{"compound": "RbGeF₃", "space_group": "Pm3̄m, No. 221", "method": "ML-DFT-r2SCAN", "hole mass [m_e]": 0.323}
{"compound": "amorphous W52Ti42Co6", "method": "ML-DFT-r2SCAN", "remark": "a learned potential made the glass", "formation energy [eV/atom]": 0.21}